Estimates for ideal, clean interfaces

formula & theory & remark & result \\
\hline
antiperovskite Sr$_{3}$BiN(100) on top of tetragonal SrMoO$_{4}$(001) & ML-estimated r²SCAN+rVV10 & - & ideal work of separation (W$_{sep}$) 0.86 J m-2 \\
P42/mnm RuIn3(101) on I-42d ZnSnAs2(110) & ML-estimated r²SCAN+rVV10 & - & ideal work of separation (W$_{sep}$) 1.57 J m-2 \\
P21/m ZrS3(001) on Pa-3 PtAs2(110) & ML-estimated r²SCAN+rVV10 & - & ideal work of separation (W$_{sep}$) 0.44 J m-2 \\
tetragonal SrTiN$_{2}$(001) on top of cubic Na$_{2}$S(111) & ML-estimated r²SCAN+rVV10 & - & ideal work of separation (W$_{sep}$) 0.7 J m-2 \\
hexagonal Hf(10$\bar{1}$1) on top of cubic ScPd$_{3}$(111) & ML-estimated r²SCAN+rVV10 & - & ideal work of separation (W$_{sep}$) 3.9 J m-2 \\
trigonal Sb$_{2}$Te(0001) on top of cubic BaF$_{2}$(111) & ML-estimated r²SCAN+rVV10 & this method failed a lab check: work of separation & ideal work of separation (W$_{sep}$) 0.29 J m-2 \\
hexagonal YCu$_{5}$(10$\bar{1}$0) on top of monoclinic In$_{2}$Ge$_{2}$O$_{7}$(010) & ML-estimated r²SCAN+rVV10 & this method failed a lab check: work of separation & ideal work of separation (W$_{sep}$) 2.77 J m-2 \\
cubic Mo$_{3}$Ga(110) on top of cubic Nb$_{3}$Pt(110) & ML-estimated r²SCAN+rVV10 & - & ideal work of separation (W$_{sep}$) 6.26 J m-2 \\
cubic CaTe(100) on top of rhombohedral Y$_{6}$WO$_{12}$(01$\bar{1}$2) & ML-estimated r²SCAN+rVV10 & - & ideal work of separation (W$_{sep}$) 0.93 J m-2 \\
P6/mmm CoSn(20-21) on Pnma Cr3C(001) & ML-estimated r²SCAN+rVV10 & - & ideal work of separation (W$_{sep}$) 4.16 J m-2 \\
fcc Al(111) on top of trigonal Ti$_{2}$O(10$\bar{1}$0) & ML-estimated r²SCAN+rVV10 & - & ideal work of separation (W$_{sep}$) 3.92 J m-2 \\
fcc Au(110) on top of hexagonal Nb$_{3}$Te$_{4}$(10$\bar{1}$0) & ML-estimated r²SCAN+rVV10 & - & ideal work of separation (W$_{sep}$) 1.52 J m-2 \\
antifluorite Mg$_{2}$Si(110) on top of orthorhombic CaCl$_{2}$(110) & ML-estimated r²SCAN+rVV10 & - & ideal work of separation (W$_{sep}$) 0.48 J m-2 \\
trigonal Ti$_{2}$O(10$\bar{1}$0) on top of cubic NaBr(100) & ML-estimated r²SCAN+rVV10 & this method failed a lab check: work of separation & ideal work of separation (W$_{sep}$) 0.7 J m-2 \\
La(001) deposited on Mo-terminated MoB$_{2}$(0001) & ML-estimated r²SCAN+rVV10 & this method has passed no lab check, and failed one on pairs that react & separation work 2.76 J m-2 \\
P21/m HfTe3(001) on R-3m RbDyS2(10-14) & ML-estimated r²SCAN+rVV10 & this method failed a lab check: work of separation & ideal work of separation (W$_{sep}$) 0.41 J m-2 \\
kagome CoSn(20$\bar{2}$1) on top of fcc Ni(111) & ML-estimated r²SCAN+rVV10 & - & ideal work of separation (W$_{sep}$) 3.18 J m-2 \\
rutile RuO$_{2}$(100) on top of palmierite-type Sr$_{3}$V$_{2}$O$_{8}$(01$\bar{1}$2) & ML-estimated r²SCAN+rVV10 & this method failed a lab check: work of separation & ideal work of separation (W$_{sep}$) 1.28 J m-2 \\
hexagonal Cr$_{2}$AlC(0001) on top of hexagonal Ti$_{5}$Si$_{3}$(10$\bar{1}$0) & ML-estimated r²SCAN+rVV10 & - & ideal work of separation (W$_{sep}$) 5.25 J m-2 \\
Fm-3m La(111) on Pna21 MgSiN2(100) & ML-estimated r²SCAN+rVV10 & this method failed a lab check: work of separation & ideal work of separation (W$_{sep}$) 2.26 J m-2 \\
MAX-phase Ti$_{2}$AlN(0001) on top of hexagonal BeO(10$\bar{1}$0) & ML-estimated r²SCAN+rVV10 & this method failed a lab check: work of separation & ideal work of separation (W$_{sep}$) 1.64 J m-2 \\
orthorhombic Nb$_{2}$B$_{3}$(010) on top of tetragonal Nb$_{3}$Si(110) & ML-estimated r²SCAN+rVV10 & - & ideal work of separation (W$_{sep}$) 4.4 J m-2 \\
CaCu5-type ThIr$_{5}$(0001) on top of trigonal SrSb$_{2}$O$_{6}$(11$\bar{2}$0) & ML-estimated r²SCAN+rVV10 & this method failed a lab check: work of separation & ideal work of separation (W$_{sep}$) 3.08 J m-2 \\
tetragonal Pd$_{4}$Se(110) on top of fcc Co(100) & ML-estimated r²SCAN+rVV10 & - & ideal work of separation (W$_{sep}$) 3.48 J m-2 \\